ML estimates for known or invented materials (not calculations).

Formula & Space group & System & Theory & Remark & Defect's deepest level, from the nearer band edge [eV] \\
\hline
BeInAl$_2$AsSe$_4$ & P1 & Sn atom occupying a Se lattice site (Sn$_{\mathrm{Se}}$) & ML-r²SCAN, against HSE06's band edges & - & 1.15 \\
SiC & P63mc & interstitial Ru & ML-r²SCAN, against HSE06's band edges & - & 1.29 \\
Be$_2$Si$_2$AsP$_3$ & C2 & Ag at an interstitial site (Ag$_{\mathrm{i}}$) & ML-r²SCAN, against HSE06's band edges & - & 0.314 \\
Ti$_3$O$_3$N$_2$ & Cmc2$_1$ & vanadium atom occupying a Ti lattice site & ML-r²SCAN, against HSE06's band edges & - & 1.30 \\
In$_4$Sn$_3$O$_{12}$ & P$\bar{1}$ & Ac at an interstitial site (Ac$_{\mathrm{i}}$) & ML-r²SCAN, against HSE06's band edges & - & 0.450 \\
Ta$_2$Ir$_2$InSb & P$\bar{4}$m2 & Cl at an interstitial site (Cl$_{\mathrm{i}}$) & ML-r²SCAN+rVV10, against HSE06's band edges & - & 0.345 \\
LiZn$_8$Be$_6$AlS$_{16}$ & P1 & P atom occupying a S lattice site (P$_{\mathrm{S}}$) & ML-r²SCAN+rVV10, against HSE06's band edges & - & 1.22 \\
Ga$_2$O$_3$ & C2/m & Cu at an interstitial site (Cu$_{\mathrm{i}}$) & ML-r²SCAN, against HSE06's band edges & - & 1.47 \\
LaTaO$_4$ & P2/c & N atom occupying an O lattice site (N$_{\mathrm{O}}$) & ML-r²SCAN, against HSE06's band edges & - & 2.00 \\
BeMoO$_4$ & C2/m & H at an interstitial site (H$_{\mathrm{i}}$) & ML-r²SCAN, against HSE06's band edges & - & 1.45 \\
NaVO$_2$(SO$_4$) & Pbcm & Rh atom occupying an O lattice site (Rh$_{\mathrm{O}}$) & ML-r²SCAN, against HSE06's band edges & - & 1.39 \\
HfGeSe4 & Cmc21 & interstitial Ge & ML-r²SCAN+rVV10, against HSE06's band edges & - & 0.447 \\
TaON & P2$_1$/c & H at an interstitial site (H$_{\mathrm{i}}$) & ML-r²SCAN, against HSE06's band edges & - & 0.326 \\
CaLu$_2$O$_4$ & Fd$\bar{3}$m & O vacancy (V$_{\mathrm{O}}$) & ML-r²SCAN, against HSE06's band edges & - & 2.05 \\
AgCu$_2$TaTe$_2$S$_2$ & P2 & H at an interstitial site (H$_{\mathrm{i}}$) & ML-r²SCAN, against HSE06's band edges & - & 0.92 \\
PbSe & Cmcm & interstitial H & ML-r²SCAN+rVV10, against HSE06's band edges & - & 0.237 \\
ordered Mg$_{0.75}$Zn$_{0.25}$Te & I$\bar{4}$2m & Au atom occupying a Zn lattice site (Au$_{\mathrm{Zn}}$) & ML-r²SCAN+rVV10, against HSE06's band edges & - & 1.10 \\
SrSiO$_3$ & C2/c & Zn at an interstitial site (Zn$_{\mathrm{i}}$) & ML-r²SCAN, against HSE06's band edges & - & 2.10 \\
Ge4TeSe3 & Pmn21 & interstitial S & ML-r²SCAN+rVV10, against HSE06's band edges & - & 0.216 \\
MgGeO$_3$ & Cmcm & B at an interstitial site (B$_{\mathrm{i}}$) & ML-r²SCAN, against HSE06's band edges & - & 1.06 \\
La$_2$GeO$_4$(CO$_3$) & P$\bar{1}$ & H at an interstitial site (H$_{\mathrm{i}}$) & ML-r²SCAN+rVV10, against HSE06's band edges & - & 2.37 \\
Zn$_2$SnS$_4$ & I$\bar{4}$ & Li atom occupying a Zn lattice site (Li$_{\mathrm{Zn}}$) & ML-r²SCAN, against HSE06's band edges & - & 0.478 \\
TbGa3N4 & Cm & C on N's site & ML-r²SCAN, against HSE06's band edges & 4f levels left out & 1.08 \\
monazite-type YPO$_4$ & - & N atom occupying an O lattice site (N$_{\mathrm{O}}$) & ML-r²SCAN, against HSE06's band edges & - & 2.71 \\
InRe$_4$C$_{14}$O$_{14}$I$_3$ & P$\bar{1}$ & H at an interstitial site (H$_{\mathrm{i}}$) & ML-r²SCAN+rVV10, against HSE06's band edges & - & 1.01 \\
Cu$_2$HgGeS$_4$ & Pmn2$_1$ & H at an interstitial site (H$_{\mathrm{i}}$) & ML-r²SCAN, against HSE06's band edges & - & 0.204 \\
Al$_5$C$_3$N & P6$_3$/mmc & Ru at an interstitial site (Ru$_{\mathrm{i}}$) & ML-r²SCAN, against HSE06's band edges & - & 0.91 \\
AlP & P6$_3$mc & B atom occupying a P lattice site (B$_{\mathrm{P}}$) & ML-r²SCAN, against HSE06's band edges & - & 0.89 \\
LiZnGe$_3$N$_5$ & P2$_1$ & C atom occupying a N lattice site (C$_{\mathrm{N}}$) & ML-r²SCAN, against HSE06's band edges & - & 1.25 \\
ZnTe & P6$_3$mc & Li at an interstitial site (Li$_{\mathrm{i}}$) & ML-r²SCAN, against HSE06's band edges & - & 0.272 \\
Li$_7$Ba$_6$Cu$_3$MgGe$_4$Si$_2$S$_{24}$ & P2 & P atom occupying a S lattice site (P$_{\mathrm{S}}$) & ML-r²SCAN, against HSE06's band edges & - & 1.16 \\
Mg2GeTeS2 & Imm2 & Zn on Mg's site & ML-r²SCAN, against HSE06's band edges & - & 0.316 \\